K2Zn6O7 in P42/mnm by ML-HSE06 => estimated band-gap energy 2.7 eV
TaSn2/Si(001) by ML-r2SCAN => interfacial energy γ 1.0 J/m²